Values estimated by a neural network for possibly hypothetical materials

ML-DFT-r2SCAN run on hexagonal Ca3Pd3Ge2 (P63mc) finished: volume-normalized absorption cross section of a small nanosphere in water (400–700 nm) = 23.7 μm²/μm³
ML-r2SCAN+rVV10 run on HfO2(011) [Pbca] covered by cubic VRh3(111) finished: d_min (film–substrate) = 1.88 Å
ML-DFT-r2SCAN run on α-CaZn2(PO4)2 finished: hole density-of-states effective mass = 8.6 m₀
ML-r2SCAN+rVV10 with HSE06 band edges run on cubic LaPt2(110)/cubic K2Te(110) (remark: this method failed a lab check) finished: p-type Schottky barrier = 2.17 eV
ML-DFT-r2SCAN run on hexagonal Sr2Pd3Ge (P63/mmc) finished: volume-normalized absorption cross section of a small nanosphere in water (700–1350 nm) = 6.66 μm²/μm³
ML-r2SCAN + spin-orbit coupling run on triclinic FrCsMn3Se2S2 (P-1) finished: spin-splitting parameter α of the conduction band = 0.0000 eV Å
ML-DFT-r2SCAN run on LaBAs2 (P-1) finished: combined IR intensity of all vibrational modes = 1996 km/mol
ML-r2SCAN+rVV10 run on Pm-3m TbMg(100) on C2/m MnPS3(001) finished: d_min (film–substrate) = 2.57 Å
ML-DFT-r2SCAN run on cubic N17Se15 (Pm-3m) finished: reflectance (λ = 550 nm) = 26.2 %
ML-DFT-r2SCAN run on hexagonal TaNbGeSi (P-6m2) finished: L* (CIELAB colour) = 76.3
ML-DFT-r2SCAN run on Ho2PtSi3 (P63/mmc) finished: C13 = 64 GPa
ML-r2SCAN+rVV10 with HSE06 band edges run on hexagonal YCu5(0001)/orthorhombic AgCd2GaS4(100) (remark: this method failed a lab check) finished: p-type Schottky barrier = 1.94 eV